Estimates for ideal, clean interfaces

cubic Laves phase LuIr₂(100)/body-centered cubic Li(100) junction
functional: ML-r2SCAN+rVV10
W_sep: 2.79 J m⁻²